Estimates for ideal, clean interfaces

Pd2Ge(10-10)/ScSi(010) junction
functional: ML-estimated r2SCAN+rVV10
interfacial work of separation: 2.9 J/m2

SiGe(110)/ZnSnO3(11-20) junction
functional: ML-estimated r2SCAN+rVV10
interfacial work of separation: 2 J/m2

CoSn2(101)/La2O2Se(01-11) junction
functional: ML-estimated r2SCAN+rVV10
remark: this method failed a lab check: work of separation
interfacial work of separation: 0.6 J/m2

Fm-3m ScSb(100) on Cmcm ScGe2(010)
functional: ML-estimated r2SCAN+rVV10
interfacial work of separation: 1.4 J/m2

Ba2In2O5(100)/AgAlO2(10-10) junction
functional: ML-estimated r2SCAN+rVV10
interfacial work of separation: 1.4 J/m2

R-3m RbLaSe2(10-14) on P212121 GeF2(011)
functional: ML-estimated r2SCAN+rVV10
interfacial work of separation: 0.6 J/m2

LaRh2(100)/AlInP2(112) [zincblende (110)] junction
functional: ML-estimated r2SCAN+rVV10
remark: this method failed a lab check: work of separation
interfacial work of separation: 2.5 J/m2

Cu3Sn(001)/Bi2TeO6(110) junction
functional: ML-estimated r2SCAN+rVV10
remark: this method failed a lab check: work of separation
interfacial work of separation: 1.5 J/m2

LiPb(01-12)/1T'-MoTe2(001) junction
functional: ML-estimated r2SCAN+rVV10
interfacial work of separation: 0.6 J/m2

bcc W(100)/TiSe2(0001) junction
functional: ML-estimated r2SCAN+rVV10
interfacial work of separation: 2.5 J/m2

LaS(100)/Co2MnAl(111) junction
functional: ML-estimated r2SCAN+rVV10
interfacial work of separation: 2.2 J/m2

Y2C(0001)/DyH2(110) junction
functional: ML-estimated r2SCAN+rVV10
interfacial work of separation: 1.3 J/m2